According to ML-r2SCAN, La2PtAuSc4 in Amm2 has a shear modulus of 23.8 GPa.
At the ML-r2SCAN level, PaMn3 in Pm-3m shows a shear modulus of 46.7 GPa.
According to ML-r²SCAN+rVV10, monoclinic LiGaAs3Ir3S5 in P21/c, no. 14 has a shear modulus of 81 GPa.
According to ML-r2SCAN, CuSbHfS3 in P21/m has a shear modulus of 19.6 GPa.
According to ML-r2SCAN, monoclinic MgCu5Al7 in C2/m, no. 12 has a shear modulus of 60 GPa.
At the ML-r2SCAN level, tetragonal Al6Ga3GeAu in I4/m, no. 87 shows a shear modulus of 25.3 GPa.
At the ML-r2SCAN level, monoclinic Sr3MgNi2AgO7 in C2/c, no. 15 shows a shear modulus of 57 GPa.
According to ML-r2SCAN, tetragonal RbLiCdGeTe4 in I-42m, no. 121 has a shear modulus of 10.8 GPa.
At the ML-PBEsol level, Mo3V2Mn4 in Imma shows a shear modulus of 107 GPa.
According to ML-r2SCAN, orthorhombic ZrZnAs2 in Pmmn, no. 59 has a shear modulus of 53 GPa.
According to ML-r2SCAN, triclinic Be8MnAl7Si8N24 in P1, no. 1 has a shear modulus of 142 GPa.
At the ML-r2SCAN level, orthorhombic ScGa2N3 in Pnma, no. 62 shows a shear modulus of 82 GPa.
According to ML-r2SCAN, triclinic CeHf7O16 in P1, no. 1 has a shear modulus of 99 GPa.
At the ML-r2SCAN level, tetragonal CoPd2Ir in P4mm, no. 99 shows a shear modulus of 94 GPa.
At the ML-r2SCAN level, rhombohedral Na2AgAu in R3m, no. 160 shows a shear modulus of 12.8 GPa.
At the ML-r2SCAN level, orthorhombic SrMg23ZrGaSi3 in Pnma, no. 62 shows a shear modulus of 28.2 GPa.
According to ML-r2SCAN, monoclinic Tl2PbBiAl3S8 in C2/m, no. 12 has a shear modulus of 13.4 GPa.
At the ML-r2SCAN level, orthorhombic Sc2YIr3Si3 in Amm2, no. 38 shows a shear modulus of 102 GPa.
At the ML-r2SCAN level, orthorhombic Y3ScOs2Pt6 in Fmmm, no. 69 shows a shear modulus of 65 GPa.
According to ML-r2SCAN, Th8O3P6 in R-3m has a shear modulus of 56 GPa.
According to ML-PBEsol, cubic ZrCu4Hg in F-43m, no. 216 has a shear modulus of 74 GPa.
According to ML-r2SCAN, hexagonal Hf4In2GaN2 in P-6m2, no. 187 has a shear modulus of 80 GPa.
According to ML-r2SCAN, trigonal Cs3Tl(SO4)2 in P-3m1, no. 164 has a shear modulus of 11.4 GPa.
At the ML-r²SCAN+U level, monoclinic Co3NbO8 in Cc, no. 9 shows a shear modulus of 76 GPa.
At the ML-r2SCAN level, cubic Ca6Si3C in Fm-3m, no. 225 shows a shear modulus of 30.5 GPa.
At the ML-r2SCAN level, tetragonal Mn2Pd9Au in P4/mmm, no. 123 shows a shear modulus of 53 GPa.
At the ML-PBEsol level, tetragonal ordered Ti2.5Zr0.5C in I4/mcm, no. 140 shows a shear modulus of 60 GPa.
According to ML-r2SCAN, Sr2Y13Zn2Cu4 in P63mc has a shear modulus of 21.1 GPa.
At the ML-r2SCAN level, La11Cr4HfN20 in P4 shows a shear modulus of 64 GPa.
According to ML-r2SCAN, monoclinic YRhTiO5 in C2/c, no. 15 has a shear modulus of 51 GPa.
At the ML-r2SCAN level, trigonal ErAl5O9 in P-3, no. 147 shows a shear modulus of 131 GPa.
According to ML-r2SCAN, trigonal EuSb2O6 in P-31m, no. 162 has a shear modulus of 47.3 GPa.